Surrogate-model predictions

[ML-HSE06 hybrid DFT] ordered Hf0.5Zr0.5O2 (Pc), S on the O site adjacent to Re on the Hf site, ordered alloy structure (remark: shallow levels aren't counted): (0/−) charge transition level below the CBM = 1.25 eV
[ML-estimated HSE06 hybrid DFT] cubic InP (F-43m), Cr interstitial defect adjacent to S on the P site (remark: shallow levels aren't counted): (2+/+) charge transition level below the CBM = 0.75 eV
[ML-estimated HSE06 hybrid DFT] monoclinic O2Zr (P21/c), O interstitial adjacent to Se on the O site (remark: shallow levels aren't counted): (4+/2+) charge transition level below the CBM = 4.26 eV
[estimated HSE06 hybrid DFT] HfO2 (Pca21), P on O's site next to a vacancy of Hf (remark: shallow levels aren't counted): (3+/−) charge transition level below the CBM = 3.37 eV
[ML-HSE06 hybrid DFT] wurtzite BeO (P63mc), W on Be's site next to interstitial K (remark: shallow levels aren't counted): (−/2−) charge transition level below the CBM = 1.39 eV
[estimated HSE06 hybrid DFT] h-BN (P63/mmc), La on the B site adjacent to C on the B site (remark: shallow levels aren't counted): donor ionization energy (+/0) = 1.8 eV
[ML-HSE06 hybrid DFT] A-La2O3, Cu interstitial defect adjacent to a C interstitial defect (remark: shallow levels aren't counted): (3+/+) charge transition level below the CBM = 2.49 eV
[ML-HSE06 hybrid DFT] α-quartz O2Si, Li interstitial defect adjacent to Y on the Si site (remark: shallow levels aren't counted): (2+/+) charge transition level below the CBM = 7.61 eV
[ML-estimated HSE06 hybrid DFT] wurtzite OZn, Li interstitial defect adjacent to Sn on the Zn site (remark: shallow levels aren't counted): (3+/+) charge transition level below the CBM = 0.61 eV
[ML-estimated HSE06 hybrid DFT] diamond cubic Si, Pd–vacancy pair (remark: shallow levels aren't counted): (−/2−) charge transition level below the CBM = 0.32 eV
[ML-estimated HSE06 hybrid DFT] beta-Ga2O3 (C2/m), Li on Ga's site next to interstitial K (remark: shallow levels aren't counted): (2+/+) charge transition level below the CBM = 3.57 eV
[estimated HSE06 hybrid DFT] rhombohedral perovskite AlLaO3, Ti on the Al site adjacent to P on the O site (remark: shallow levels aren't counted): (6+/4+) charge transition level below the CBM = 4.08 eV